Properties predicted by machine learning for known or invented materials:

formula, space group, theory, spectral width of the indefinite-permittivity range [eV]
Ga2Mn2Sc, I4/mmm, ML-r2SCAN, 0.000